Cs2KAlF6 (space group Fm-3m) was studied in ML-r²SCAN+SOC, where its r2SCAN gap with the coupling equals 7.90 eV.